ML-r2SCAN with spin–orbit coupling predicts that tetragonal SrMgPF (#129) has a r2SCAN gap with the coupling of 2.18 eV.